| Crystal | Symmetry | Theory | Phonon-limited resistivity at 300 K [μΩ cm] |
|---|---|---|---|
| Ni₁₂SiSb₃ | Pmmn | ML-PBEsol+SOC | 26.8 |
| lanthanum gallium copper sulfide LaGa₆Cu₁₈S₃ | Cmm2 | ML-r2SCAN | 29.8 |
| In₄CuPd₂Au₃ intermetallic | I4mm | ML-r2SCAN | 10.7 |
| Hf2Nb2V7Ge | P-3m1 | ML-r2SCAN | 153 |
| vanadium carbide VC₂ | P6/mmm | ML-PBEsol | 14.7 |
| TaAu₂ intermetallic | I4/mmm | ML-r2SCAN | 14.2 |
| Mg₂Zr₂AgGe₂Ir | P4mm | ML-PBEsol | 30.9 |
| iron palladium hydride Fe₂PdH₂ | I4/mmm | ML-PBEsol | 8.8 |
| niobium palladium germanide NbPdGe | Pnma | ML-r2SCAN | 87 |
| cobalt bismuth telluride Co₃Bi₂Te₂ | I2₁3 | ML-PBEsol+SOC | 72 |
| strontium germanide SrGe | Cmcm | ML-r2SCAN | 42.5 |
| YZn₂ intermetallic | Fddd | ML-r2SCAN | 45.6 |
| HfCoNi₂ intermetallic | P4/mmm | ML-r2SCAN | 14.1 |
| ThMgCd₄ intermetallic | P6/mmm | ML-r2SCAN | 23.1 |
| AuFe₂ intermetallic | P1̄ | ML-r2SCAN | 8.8 |
| Sc₅Rh₄Pb₁₀ intermetallic | P4/mbm | ML-PBEsol | 91 |
| Zr₂Ti₅CrP₂Ir₂ | P3m1 | ML-r2SCAN | 77 |
| Ta₂Nb₄Au₇ intermetallic | Pm | ML-r2SCAN | 38.0 |
| scandium gallium germanide ScGaGe | P6₃/mmc | ML-r2SCAN | 37.0 |
| Sc₄SiAsSe₂ | P3̄m1 | ML-r2SCAN | 24.2 |
| titanium carbide Ti₄C₃ | Cmmm | ML-PBEsol | 18.6 |
| PrOs2Si2 | I4/mmm | ML-r2SCAN | 16.5 |
| PdVTe2 | Pmna | ML-r2SCAN | 136 |
| HfFe₄Al₈ intermetallic | I4/mmm | ML-PBEsol | 24.5 |
| SrCaAg intermetallic | P2₁/c | ML-r2SCAN | 31.0 |
| scandium ruthenium copper telluride ScRuCuTe | F4̄3m | ML-r2SCAN | 63 |
| samarium aluminum carbide Sm₃AlC | Imm2 | ML-PBEsol | 126 |
| thorium iridium silicide ThIrSi₃ | I4mm | ML-r2SCAN | 31.9 |
| Tb₂PdAg intermetallic | Fm3̄m | ML-r2SCAN | 19.5 |
| scandium palladium antimonide Sc₆Pd₅Sb | C2/m | ML-r2SCAN | 48 |
| Be₂In₅B₅C₈ | P6₃/mmc | ML-r2SCAN | 18.1 |
| GdPt₃ intermetallic | Pm3̄m | ML-PBEsol | 13.3 |